# Properties predicted by machine learning (not simulated directly)

ML-r2SCAN+rVV10 with HSE06 band edges run on monolayer WSSe (S side down) in contact with Pd(100) (remark: this method failed a lab check) finished: electron injection barrier = 0.91 eV
ML-r2SCAN+rVV10 with HSE06 band edges run on monolayer PtS2 in contact with NiSi2(111) (remark: this method failed a lab check) finished: electron injection barrier = 0.93 eV